Machine-learning estimates, not calculations

Formula; Method; Remark; Result
orthorhombic TiB(001) on top of tetragonal Ba2ZrO4(001); surrogate r2SCAN+rVV10; this method failed a lab check: work of separation; work of interfacial separation 1.59 J/m²
hexagonal Hf5Ge3(0001) on top of cubic Ge(111); surrogate r2SCAN+rVV10; this method failed a lab check: work of separation; work of interfacial separation 2.71 J/m²
Pm-3m VIr3(100) on Fm-3m HfB12(100); surrogate r2SCAN+rVV10; -; work of interfacial separation 6.44 J/m²
trigonal TiTe2(0001) on top of tetragonal InGaP2(112) [zincblende (110)]; surrogate r2SCAN+rVV10; this method failed a lab check: work of separation; work of interfacial separation 0.26 J/m²
tetragonal CuInS2(110) on top of cubic ScPtSb(110); surrogate r2SCAN+rVV10; -; work of interfacial separation 1.29 J/m²
P63/mmc Sm(0001) on Pnnm InS(101); surrogate r2SCAN+rVV10; this method failed a lab check: work of separation; work of interfacial separation 2.29 J/m²
Pm-3m TiRe(110) on R-3c LaAlO3(10-14); surrogate r2SCAN+rVV10; this method failed a lab check: work of separation; work of interfacial separation 2.04 J/m²
cubic CdSe(100) on top of cubic ZnTe(100); surrogate r2SCAN+rVV10; -; work of interfacial separation 1.41 J/m²
Pt(111)/GeO2(100) (rutile structure) interface; surrogate r2SCAN+rVV10; this method failed a lab check: a work of adhesion's change between two substrates; work of separation (WoS) 0.51 J/m²
cubic ScAl3(110) on top of cubic CuS2(110); surrogate r2SCAN+rVV10; -; work of interfacial separation 3.56 J/m²
orthorhombic TiGe2(111) on top of rhombohedral B(01-12); surrogate r2SCAN+rVV10; this method failed a lab check: work of separation; work of interfacial separation 2.69 J/m²
I-42d ZnSnP2(100) on P4/nmm LaCuOS(001); surrogate r2SCAN+rVV10; -; work of interfacial separation 1.05 J/m²
rhombohedral Zr3O(10-11) on top of orthorhombic VB(001); surrogate r2SCAN+rVV10; -; work of interfacial separation 3.96 J/m²
rhombohedral Ni3C(01-12) on top of hexagonal Lu(0001); surrogate r2SCAN+rVV10; -; work of interfacial separation 4.25 J/m²
I4/mmm TaNi2(001) on Fm-3m HfN(100); surrogate r2SCAN+rVV10; -; work of interfacial separation 4.22 J/m²
cubic PdGa(111) on top of cubic BAs(111)B; surrogate r2SCAN+rVV10; this method failed a lab check: work of separation; work of interfacial separation 2.76 J/m²